These notes report only estimates from a machine-learned model of what the named methods would give, not calculations or measurements. Some random noise has been added.

Checked the estimated HSE complex binding energy for neutral pair from neutral constituents (positive if bound) for the Mo-Au pair (Mo<sub>Ge</sub>–Au<sub>i</sub>) in germanium and got about 1.4 eV.
The estimated HSE data give the interstitial detachment energy (cost of moving the added interstitial far from the cluster, all species neutral) for the dopant-decorated vacancy Sb2V in silicon with the platinum interstitial attached as 3.40 eV.
Note that the estimated HSE binding energy (positive if they attract) (between neutral defects) for V_{O}-Li_{Si} in Si2N2O (No. 36) is 5.31 eV.
In this work, the Eb (energy cost of separating the pair) for neutral defects for Be on Zn's site next to interstitial Cr in wurtzite ZnO (P63mc) at the estimated HSE level is 1.0 eV.
If estimated r2SCAN+rVV10 is used for TiN(001) on Ti-terminated Ti₃SiC₂(0001) with a sheet density of 7.2e14 boron atoms per cm² between them (remark: this method has passed no lab check, and failed one on pairs that react), the resulting work of adhesion (energy per area to part the interface into relaxed surfaces, leaving the impurity where the energy is lower) is about 3.8 J/m^2.
The estimated HSE data give the complex binding energy (positive = bound) for neutral defects for a Na atom occupying a Ge lattice site next to a Fe interstitial in zinc-blende Si₀.₅Ge₀.₅ (F4̄3m, chemically ordered alloy) as 2.7 eV.
The estimated r2SCAN+rVV10 result for the relaxed interfacial work of separation of Tl(0001) in contact with W₂C(101) across an interface containing 12.5 sulfur atoms per square nanometre (remark: this method has passed no lab check, and failed one on pairs that react) is 1.0 J/m^2.
If estimated r²SCAN is used for one nitrogen atom in an interstitial position at the amorphous Ho₂Si₂O₇/Si(001) interface (remark: an idealized interface; a learned potential made the glass), the resulting interfacial dopant segregation energy is -0.1 eV.
The estimated r2SCAN+rVV10 number for the interfacial work of separation (both surfaces relaxed, impurity retained by the one that binds it more strongly) of an overlayer of Ru(0001) on LaAlO₃(101̄0) with 12.9 atoms/nm² of oxygen at the buried interface (remark: this method failed a lab check: a work of adhesion's change between two substrates) is 1.21 J/m^2.
If estimated r²SCAN is used for the Au(111)/Mo-terminated Mo₃Si(001) interface after the addition of nitrogen at a dose of 5.6e14 cm^-2 (remark: not checked against measurements), the resulting work of separation after relaxation is 1.20 J/m^2.
Going by estimated HSE, the binding energy of the complex for neutral pair from neutral constituents (energy cost of separating the pair) for a Li atom occupying a Be lattice site adjacent to the Ag interstitial in bromellite (beryllia) should be 8.1 eV.
With exchange and correlation described by estimated HSE, the stepwise interstitial binding energy for one gold atom in an interstitial position attached to the dopant-decorated vacancy N3V in germanium (Ge) (remark: all defects neutral) is 3.2 eV.
In the estimated r²SCAN description of MoSi₂(001) covered first with nitrogen impurities at 3.3e14 cm⁻² and then with Co(0001) (remark: not checked against measurements), the film-substrate work of separation (including relaxation, with the impurity remaining on the surface where it is more stable) is 3.4 J/m^2.
Entry for an interface between amorphous HfO₂ and Si₃Ge(001) containing an extra cobalt atom between lattice sites (remark: an idealized interface; a learned potential made the glass): estimated r²SCAN segregation energy (negative when the best interface site is more stable than a site inside the semiconductor) = -1.0 eV.
[estimated HSE] The sequential binding energy (energy with which the preformed neutral cluster holds one further neutral interstitial) for the complex formed when an extra copper atom between lattice sites joins the Ge3V cluster in diamond cubic Si (Fd-3m) is about 3.6 eV.
